The numbers that follow are not calculations or measurements: all are machine-learned estimates of what the specified method would give. Some random noise has been added.

If ML-estimated HSE06 hybrid DFT is used for interstitial Pt next to interstitial Sc in diamond cubic Si (Fd-3m), the resulting Eb (> 0 is attractive) for neutral pair from neutral constituents is about 1.4 eV.
For the interface segregation energy (referenced to the dopant inside the semiconductor, negative if the best interface site attracts it) of the Nb3Ge/SiGe(110) interface with one Au atom in an interstitial position (remark: an idealized interface), ML-estimated r2SCAN meta-GGA yields -2.75 eV.
Estimated best-site segregation energy for the Au/Ge(001) heterointerface hosting a single S interstitial (remark: an idealized interface) (ML-estimated r2SCAN meta-GGA): about -0.9 eV.
The ML-estimated HSE06 hybrid DFT prediction for the pairing energy for neutral defects (positive if bound) of the (Na$_{i}$ + Sc$_{Si}$) complex in zinc blende SiGe (alloy in an ordered configuration) is about 1.31 eV.
ML-estimated r2SCAN meta-GGA interfacial dopant segregation energy for the WGe2/Si(111) heterointerface hosting Mg on the Si sublattice (remark: an idealized interface): -3.4 eV.
The table lists the ML-estimated HSE06 hybrid DFT interstitial detachment energy (cost of moving the added interstitial far from the cluster, all species neutral) for interstitial Fe added to the dopant-decorated vacancy C3V in diamond-cubic germanium (Fd-3m) as 3.4 eV.
Going by ML-estimated HSE06 hybrid DFT, the binding energy E$_b$ for neutral pair from neutral constituents (> 0 is attractive) for a substitutional Bi impurity at the Zn site complexed with interstitial Al in OZn should be -0.07 eV.
